Output of a DFT surrogate (not first-principles results):

According to ML-r2SCAN, the (410) surface of ThFe2Al (Pmma) has a work function φ of 3.61 eV.
At the ML-r2SCAN+D4 level, the (0001) AlScTe3Cl surface (P-3m1) shows a work function φ of 6.44 eV.